In place of calculations or measurements, all entries below give a machine-learned model's estimate of what the named method would yield. Some random noise has been added.

For a system consisting of the nearest-neighbour configuration of substitutional O on the Ge site and the As-on-Si substitution in SiGe (F-43m), the ML-estimated HSE06 binding energy (energy released when two neutral defects form a neutral pair) is about 1.1 eV.
Based on ML-estimated HSE06, the neutral complex binding energy for the 1NN complex of the Pd_Si substitutional defect with one Zn atom in place of a host Si atom in Si (Fd-3m) is estimated at about 0.8 eV.
The ML-estimated HSE06 value of the pair binding energy (energy of the isolated neutral defects minus that of the neutral pair) for a defect pair in Si (Fd-3m) with one vanadium atom in an interstitial position next to interstitial Ti is 1.19 eV.
Our ML-estimated HSE06 estimate of the trap binding energy (last interstitial only, all species neutral, positive if trapped) for the Nb_i defect added to the In4V cluster in germanium is about 2.0 eV.
The ML-estimated HSE06 pair binding strength (energy by which the neutral pair lies below its separate neutral constituents) for Ru on a host lattice site and a substitutional Na atom on neighbouring sites in Si is 1.8 eV.
For the neutral-interstitial binding energy of an interstitial Zn atom trapped by a cluster of two Bi substituted next to a vacancy in Si, ML-estimated HSE06 yields about 3.9 eV.
Here the binding energy (drop in energy from two distant neutral defects to one neutral pair) for the O interstitial as a nearest neighbour of a substitutional Zr atom in Ge (Fd-3m) is given by ML-estimated HSE06 as 2.1 eV.
The ML-estimated HSE06 data give the neutral-interstitial binding energy for the Bi4V cluster in germanium after capturing the Ta interstitial as about 0.7 eV.
ML-estimated HSE06 puts the stepwise interstitial binding energy for an interstitial B atom bound to a dopant-vacancy complex of composition Be3V in Ge (remark: all defects neutral) at 2.4 eV.
The predicted neutral binding energy (referenced to the two isolated neutral defects, positive if pairing is favoured) for one Be atom in place of a host Ge atom paired with substitutional Re at nearest-neighbour distance in germanium, using ML-estimated HSE06, is about 0.10 eV.
In ML-estimated HSE06, the defect-defect binding energy associated with the O_Ge substitutional defect directly beside one Li atom in place of a host Si atom in SiGe, ordered as zinc blende (the real alloy is random) (remark: all defects neutral) is about 2.92 eV.
The short answer is that the ML-estimated HSE06 pair binding energy (energy of the isolated neutral defects minus that of the neutral pair) for As occupying one Ge site in the first coordination shell of Pd on the Si sublattice in SiGe (F-43m) is 1.9 eV.
Our ML-estimated HSE06 estimate of the binding energy (drop in energy from two distant neutral defects to one neutral pair) for Br on the Si sublattice immediately neighbouring Na substituting for Ge in SiGe (F-43m) is 3.7 eV.
Checked the ML-estimated HSE06 defect-defect binding energy for Li occupying one Ge site as a nearest neighbour of interstitial Nb in SiGe (F-43m) (remark: all defects neutral) and got 2.0 eV.
The ML-estimated HSE06 prediction for the pair binding energy (neutral charge states, negative if unbound) of the nearest-neighbour configuration of the Cl interstitial and Sc occupying one Si site in Si is 2.40 eV.
